Formula & Space group & Method & Remark & Result \\
\hline
ScGe(111)/CuAlTe₂(001) interface & - & ML-r²SCAN+rVV10 with HSE06 band edges & this method failed a lab check & n-type Schottky barrier height 1.46 eV \\
C8H20N2O2Sn & Aea2 & ML-r²SCAN+rVV10 & - & hole effective mass mh* 3.8 mₑ \\